Surrogate-model predictions

When a Cu2MgSiS4(010) (Pmn21)/AcCl3(10-10) (P63/m) stack is calculated with surrogate r2SCAN+rVV10, the work of separation (WoS) is 0.3 J/m2.